Surrogate-model predictions

[ML-predicted r2SCAN] Ga2O3 (C2/m), W_Ga bound to a nearest-neighbour Ga vacancy, q = -2, β-phase: migration barrier = 2.91 eV